Estimates for ideal, clean interfaces

crystal & theory & remark & work of separation [J/m²] \\
\hline
Ru(0001)/C49-structured ZrSi2(001) interface & ML-predicted r2SCAN+rVV10 & this method has passed no lab check, and failed one on pairs that react & 4.27 \\
P42/n Zr3Ge(100) on Cmcm ZrSi2(010) & ML-predicted r2SCAN+rVV10 & - & 3.81 \\
NdB6(111) [Pm-3m]/AgAlSe2(103) [I-42d] interface & ML-predicted r2SCAN+rVV10 & this method failed a lab check: work of separation & 0.88 \\
ZrPtGe(001) [Pnma]/ScTe(10-10) [P63/mmc] interface & ML-predicted r2SCAN+rVV10 & - & 1.58 \\